- Ba2PaBi3 (space group C2/m), V_Bi: ML-r2SCAN with HSE06 band edges (remark: further charges may be stable) acceptor ionization energy (0/-1) 0.95 eV
- NaCdAsO4 (space group I-4), N_O: ML-HSE (remark: further charges may be stable) acceptor ionization energy (0/-1) 2.95 eV
- RaAu2SnS4 (space group I222), S_i: ML-r2SCAN+rVV10 with HSE06 band edges (remark: further charges may be stable) acceptor ionization energy (0/-1) 1.17 eV
- YSc3Se6 (space group P2_1/m), Ba_Sc: ML-r2SCAN with HSE06 band edges (remark: further charges may be stable) acceptor ionization energy (0/-1) 0.00 eV
- barium hexafluorotitanate (BaTiF6) (space group R-3m), Co_Ti: ML-DD-RSH-CAM (remark: further charges may be stable) acceptor ionization energy (0/-1) 4.60 eV
- Sr2InTaO6 (space group C2/m), F_O: ML-HSE (remark: further charges may be stable) acceptor ionization energy (0/-1) 5.07 eV
- ScAl7N8 (space group Cm), V_N: ML-DD-RSH-CAM (remark: further charges may be stable) acceptor ionization energy (0/-1) 5.01 eV
- CaSrP2O7 (space group P-1), V_Ca: ML-HSE (remark: further charges may be stable) acceptor ionization energy (0/-1) 1.01 eV
- Ag3PS4 (space group Pmn21), Te on S's site: ML-HSE (remark: further charges may be stable) acceptor ionization energy (0/-1) 2.07 eV
- ScInO3 (space group R-3), Al_In: ML-r2SCAN with HSE06 band edges (remark: further charges may be stable) acceptor ionization energy (0/-1) 5.00 eV
- Mg2TeS (space group R3c), P_S: ML-r2SCAN with HSE06 band edges (remark: further charges may be stable) acceptor ionization energy (0/-1) 0.77 eV
- In4AsSb3 (space group Amm2), Ge_Sb: ML-HSE (remark: further charges may be stable) acceptor ionization energy (0/-1) 0.01 eV
- HfSnSi2O7 (space group C2), Al_Hf: ML-r2SCAN with HSE06 band edges (remark: further charges may be stable) acceptor ionization energy (0/-1) 1.09 eV
- Sr2InAlSe5 (space group P2_1/m), Li_Sr: ML-r2SCAN+rVV10 with HSE06 band edges (remark: further charges may be stable) acceptor ionization energy (0/-1) 0.48 eV
- barium diselenide (BaSe2) (space group C2/c), F_Se: ML-r2SCAN+rVV10 with HSE06 band edges (remark: further charges may be stable) acceptor ionization energy (0/-1) 0.59 eV
- cadmium diarsenide (CdAs2) (space group P4_12_12), C_As: ML-HSE (remark: further charges may be stable) acceptor ionization energy (0/-1) 0.18 eV